Note: every value here is a machine-learned estimate of the named method's result; none was calculated or measured. Some random noise has been added.

Based on ML-estimated HSE, the complex binding energy (sum of the two neutral formation energies minus that of the neutral pair) for the S monovacancy and P on the W sublattice in adjacent positions in the 1L-WS2 lattice is estimated at about 1.9 eV.
At the ML-estimated r²SCAN level, the work of separation for the RuAl(110)/rhombohedral perovskite-type LaAlO3(10-14) boundary decorated with O at a coverage of 0.42 ML (remark: not checked against measurements) is 1.9 J/m².
At the ML-estimated r²SCAN level, the segregation energy (dopant energy at the best interface site minus that inside the semiconductor) for substitutional P on the Si site at the amorphous Al0.6Ti0.4O1.7/Si(001) interface (remark: an idealized interface; a learned potential made the glass) is about -1.21 eV.
When manganese in an interstitial position next to a phosphorus substitutional in elemental silicon-I is treated with ML-estimated HSE, the pairing energy (isolated defects minus complex) for neutral defects is 0.9 eV.
At the ML-estimated r²SCAN level, the work of separation after relaxation for the Co(0001)/HfO2(111) (baddeleyite type) boundary decorated with a sheet density of 1.0e15 C atoms per cm² (remark: not checked against measurements) is about 1.43 J/m².
Using ML-estimated r²SCAN, we find that the best-site segregation energy for a single Se atom replacing Ge at an interface site in the Os/Ge(111) stack (remark: an idealized interface) is -1.85 eV.
Method: ML-estimated HSE; property: binding energy of the complex (neutral pair from neutral constituents, isolated defects minus complex); structure: Ag on Ge's site next to Ga on Ge's site in rutile GeO2 (P42/mnm); value: about 0.31 eV.
For the binding energy (positive if they attract) (between neutral defects) of Bi on Ge's site next to interstitial Sc in zinc-blende SiGe (F-43m, an ordered alloy), ML-estimated HSE yields 0.51 eV.
Within the ML-estimated HSE approximation, the complex binding energy (positive if bound) for neutral defects for the Sc_Zn–O_Se center in SeZn takes the value 1.7 eV.
[ML-estimated r²SCAN] The energy of segregation (dopant at the optimal interface site minus dopant in the semiconductor) for substitutional Mg on the Ge site sitting between the ZrVSi (relaxed from COD 9008332) film and the Ge(110) surface (remark: an idealized interface) is -1.9 eV.
Going by ML-estimated HSE, the defect-pair binding energy (all species neutral, positive for attraction) for the nearest-neighbour pair of Ru on the Mo sublattice and Ru occupying one Mo site in 1L-MoS2 should be 1.1 eV.
With the ML-estimated HSE functional, the binding energy (positive if they attract) (between neutral defects) for a Li interstitial adjacent to a N interstitial in zinc-blende SiGe (F4̄3m, chemically ordered alloy) works out to 1.49 eV.
[ML-estimated HSE] The binding energy (positive if they attract) (between neutral defects) for Sc on Si's site next to interstitial Ni in zinc-blende SiGe (F-43m, an ordered alloy) is 1.6 eV.
In the case of V-ended 211 MAX-type V2AlC(0001) covered first with H at 3.5 atoms per nm² and then with Bi(0001) (remark: this method has passed no lab check, and failed one on pairs that react), the relaxed work of adhesion from ML-estimated r2SCAN+rVV10 is about 1.77 J/m².
Property: work of separation (relaxed separated slabs minus the joined interface, per unit area, with the impurity on its preferred side); system: a film of Cu(111) on B-ended aluminium diboride-type TaB2(0001) with H at 1/3 monolayer coverage at the interface (remark: this method has passed no lab check, and failed one on pairs that react); ML-estimated r2SCAN+rVV10 value: about 2.03 J/m².
